Estimates, from a fitted model

# ML-estimated elastic constant C33 [gigapascals]; ML-estimated room-temperature thermal conductivity [W/(m K)]; ML-estimated Debye temperature [K]
P6/mmm B6Ni | 426, 40, 910
AlN0.99O0.01 | 383, 150, 960
Nb5SiB2 T2 phase | 380, 35, 560
GaAsS4 | 43.0, 2.7, 240
SrBrCl | 56, 1.1, 210
F2 | 11.0, 2.3, 160
Te0.95S0.05 | 67, 1.3, 150
Ba2Na9Bi3Ru2O15 | 123, 1.2, 310
CoCl3 | 52, 1.9, 230
LiP(AgO2)2 | 118, 1.0, 270
LiPrCoH2O2 | 137, 2.4, 440
SeO | 80, 3.7, 190
ScCo2B2C | 323, 29, 580
P6_422 MnTa2 | 346, 17, 310
Al0.7Sc0.3P | 133, 6.0, 450
Dy0.04Tb0.96 | 73, 7.3, 170
InTaS4 | 79, 2.0, 230
Ti5Al3 | 191, 7.0, 490
Mg0.063Zr0.063Ga0.6555Al0.2185N | 319, 10, 620
Rb3N | 20.9, 1.3, 100
I4/mmm Y2CuGe2Al4 | 149, 22, 340
P4_12_12 TeSe2 | 78, 1.4, 160
FeH2 | 177, 21, 640
Al0.92In0.08B1.97 | 334, 130, 810
Zr5Sb4 | 202, 6.7, 290
Sb0.99P0.01 | 44.2, 17, 210